Machine-learning estimates, not calculations

R-3 Pd20Te7(11-20) on Pm-3m LiTl(110); ML-estimated r2SCAN+rVV10; work of interfacial separation: 1.93 J m-2
Ni5Ge3 (100)/Ti2N (110); ML-estimated r2SCAN+rVV10; work of interfacial separation: 4.96 J m-2
HfN (100)/InNbO4 (010); ML-estimated r2SCAN+rVV10 (remark: this method failed a lab check: work of separation); work of interfacial separation: 2.58 J m-2
P-31c Ti3O(10-11) on Pnma NiGe(001); ML-estimated r2SCAN+rVV10; work of interfacial separation: 3.85 J m-2
VB2 (10-12)/KPrS2 (10-14); ML-estimated r2SCAN+rVV10 (remark: this method failed a lab check: work of separation); work of interfacial separation: 1.45 J m-2
ScRh3 (100)/LiF (100); ML-estimated r2SCAN+rVV10 (remark: this method failed a lab check: work of separation); work of interfacial separation: 0.85 J m-2
Ta (111)/BeF2 (10-11); ML-estimated r2SCAN+rVV10 (remark: this method failed a lab check: work of separation); work of interfacial separation: 1.21 J m-2
Nb (111)/hexagonal MoTe2 (0001); ML-estimated r2SCAN+rVV10 (remark: this method failed a lab check: work of separation); work of interfacial separation: 1.31 J m-2